However they are worded, all statements below give machine-learned estimates of the named method's results, not calculations or measurements. Some random noise has been added.

We report the ML-predicted DFT (r2SCAN) relaxed separation work for CaF₂(111) covered first with carbon at 3.4 atoms per nm² and then with Al₃Sc(111) (remark: not checked against measurements) as about 0.80 J/m².
The ML-predicted DFT (r2SCAN) functional places the relaxed work of separation for an overlayer of Sn(100) on WB(110) with 1/3 ML of hydrogen at the buried interface (remark: not checked against measurements) at 1.0 J/m².
Within the ML-predicted r2SCAN+rVV10 approximation, the impurity-modified work of separation for Cu(111) bonded to B-ended TaB₂(0001) with carbon at 3/4 monolayer coverage in between (remark: this method has passed no lab check, and failed one on pairs that react) takes the value 1.2 J/m².
Entry for Ta(110)/tetragonal zirconia-structured ZrO₂(001) with fluorine at 6.5 atoms per nm² between film and substrate (remark: not checked against measurements): ML-predicted DFT (r2SCAN) relaxed adhesion energy (work per area to split the interface, minimized over which surface keeps the impurity) = 1.3 J/m².
The relaxed film-substrate work of separation that ML-predicted DFT (r2SCAN) assigns to the Nb(110)-on-HfSi(210) interface carrying nitrogen at an areal density of 13.2 nm^-2 (remark: not checked against measurements) is about 1.9 J/m².
ML-predicted DFT (r2SCAN) work of adhesion (energy per area to part the interface into relaxed surfaces, leaving the impurity where the energy is lower) for the interface between TiAl(101) and ZrO2-ended BaZrO₃(001) containing 1.3e15 atoms/cm² of chromium (remark: not checked against measurements): about 1.8 J/m².
When In(101) bonded to ScB₂(101̄1) with 1.22 ML of oxygen in between (remark: not checked against measurements) is treated with ML-predicted DFT (r2SCAN), the separation energy per unit area (after relaxation, impurity kept on the side that minimizes the energy) is about 0.5 J/m².
System: an overlayer of Li(110) on ZrN(001) with a sheet density of 2.9e14 chromium atoms per cm² at the buried interface (remark: this method has passed no lab check, and failed one on pairs that react); functional: ML-predicted r2SCAN+rVV10; film-substrate work of separation (including relaxation, with the impurity remaining on the surface where it is more stable): 2.2 J/m².
With exchange and correlation described by ML-predicted r2SCAN+rVV10, the separation energy per unit area (after relaxation, impurity kept on the side that minimizes the energy) for PtSi(011) covered first with carbon impurities at 3.4e14 cm⁻² and then with TiN(001) (remark: this method has passed no lab check, and failed one on pairs that react) is 1.7 J/m².
The ML-predicted DFT (r2SCAN) work of separation (relaxed, with the impurity staying on whichever surface gives the lower energy) for a layer of Os(0001) on a substrate of B-ended NbB₂(0001) with boron at a dose of 6.9e14 cm^-2 sandwiched between them (remark: not checked against measurements) is 2.7 J/m².
For the Co(0001)/YOF(0001) junction incorporating chlorine at 0.29 monolayer coverage (remark: this method failed a lab check: a work of adhesion's change between two substrates), we find the ML-predicted r2SCAN+rVV10 relaxed work of separation to be 0.45 J/m².
We report the ML-predicted r2SCAN+rVV10 work of separation for the Au(111)/B-ended NbB₂(0001) interface with sulfur at a coverage of 1/4 ML (remark: this method has passed no lab check, and failed one on pairs that react) as 1.0 J/m².
